Crystal	Space group	System	Functional	E_form [eV]
YAs₃Se₆	P2₁/m	V_As⁰ center, As-rich	ML-r²SCAN+rVV10	1.24